orthorhombic VNiPd2As2 (Pmc2_1)
functional: ML-r2SCAN
interband ε2 at 1.25 eV: 30.5

hexagonal Rb6AlInP4 (P6_3/mmc)
functional: ML-r2SCAN+rVV10 and r2SCAN
highest infrared-active longitudinal optical mode frequency: 424 cm-1